Please note that all values here are machine-learned estimates of the indicated method's results, not actual calculations or measurements. Some random noise has been added.

Within ML-estimated r2SCAN, the work of separation (relaxed separated slabs minus the joined interface, per unit area, with the impurity on its preferred side) for a layer of Rh(001) on a substrate of B-ended NbB2(0001) (aluminium diboride structure) with 5.2e14 Cl atoms per square centimetre sandwiched between them (remark: not checked against measurements) comes to 1.18 J/m2.
Going by ML-estimated r2SCAN+rVV10, the separation energy per unit area (after relaxation, impurity kept on the side that minimizes the energy) for a layer of Re(0001) on a substrate of ζ-Fe2N-type Mo2C(111) with B at a coverage of 2/3 ML sandwiched between them (remark: this method has passed no lab check, and failed one on pairs that react) should be about 4.68 J/m².
Note on W(110) in contact with Ta-ended TaN(10-12) (tungsten carbide structure) across an interface containing 1.2e15 atoms/cm² of Mn (remark: not checked against measurements): work of separation with ML-estimated r2SCAN is 6.2 J/m².
With the ML-estimated r2SCAN+rVV10 functional, the work of separation (relaxed, with the impurity staying on whichever surface gives the lower energy) for the Al(111)-on-Ti-ended Ti5Si3(0001) (Mn5Si3 structure) interface carrying an amount of F equivalent to 0.57 ML (remark: this method has passed no lab check, and failed one on pairs that react) works out to 0.9 J/m2.
As for a layer of Ni(111) on a substrate of Ti-ended 312 MAX-type Ti3AlC2(0001) with a sheet density of 6.2e14 N atoms per cm² sandwiched between them (remark: this method has passed no lab check, and failed one on pairs that react), the relaxed interfacial work of separation with ML-estimated r2SCAN+rVV10 comes out at 3.7 J/m2.
The ML-estimated r2SCAN functional places the work of separation (relaxed, with the impurity staying on whichever surface gives the lower energy) for a layer of Bi(0001) on a substrate of SiO2(110) (rutile structure) with an amount of Ti equivalent to 3/4 ML sandwiched between them (remark: not checked against measurements) at 0.8 J/m2.
For a system consisting of anti-rutile-type Ti2N(111) coated with Rh(001), with 4.7e14 atoms/cm² of O at the boundary (remark: this method has passed no lab check, and failed one on pairs that react), the ML-estimated r2SCAN+rVV10 work of separation (relaxed separated slabs minus the joined interface, per unit area, with the impurity on its preferred side) is 2.98 J/m².
With the ML-estimated r2SCAN+rVV10 functional, the relaxed interfacial work of separation for B-ended aluminium diboride-type ZrB2(0001) coated with NiAl(110), with N at a dose of 9.2e14 cm^-2 at the boundary (remark: this method has passed no lab check, and failed one on pairs that react) works out to 1.9 J/m².
The short answer is that the ML-estimated r2SCAN+rVV10 work of adhesion (energy per area to part the interface into relaxed surfaces, leaving the impurity where the energy is lower) for the Pd(001)/Li3PO4(010) (lithiophosphate structure) stack with S at an areal density of 13.7 nm^-2 between the layers (remark: this method failed a lab check: a work of adhesion's change between two substrates) is about 0.4 J/m2.
For Pt(001) in contact with baddeleyite-type HfO2(-111) across an interface containing 3.1 atoms of F per square nanometre (remark: this method failed a lab check: a work of adhesion's change between two substrates), the ML-estimated r2SCAN+rVV10 work of separation (relaxed, with the impurity staying on whichever surface gives the lower energy) is 1.6 J/m².
ML-estimated r2SCAN work of separation (relaxed, with the impurity staying on whichever surface gives the lower energy) for the CuAu(101)-on-V2C(110) (ζ-Fe2N structure) interface carrying 10.3 atoms/nm² of P (remark: not checked against measurements): 0.72 J/m².
Within ML-estimated r2SCAN, the relaxed separation work (lower of the values for leaving the impurity on the film or on the substrate) for wurtzite-type BeO(11-20) coated with Ta(110), with S at 6.6 atoms per nm² at the boundary (remark: not checked against measurements) comes to 0.12 J/m².
Modelling a layer of Ru(0001) on a substrate of La2SiO5(-101) (X1 oxyorthosilicate structure) with a sheet density of 5.5e14 Cl atoms per cm² sandwiched between them (remark: this method failed a lab check: a work of adhesion's change between two substrates) with ML-estimated r2SCAN+rVV10, one finds that the relaxed film-substrate work of separation is 0.8 J/m2.
The predicted relaxed work of separation (cost per unit area of detaching the film, with the impurity on the more favourable face) for an overlayer of Ir(001) on scheelite-type LiYF4(112) with B at 0.15 monolayer coverage at the buried interface (remark: this method failed a lab check: a work of adhesion's change between two substrates), using ML-estimated r2SCAN+rVV10, is 0.73 J/m2.
The ML-estimated r2SCAN result for the separation energy per unit area (after relaxation, impurity kept on the side that minimizes the energy) of a film of Ag(001) on ZrN(001) (rock salt structure) with Zr impurities at 1.1e15 cm⁻² at the interface (remark: not checked against measurements) is 2.3 J/m².
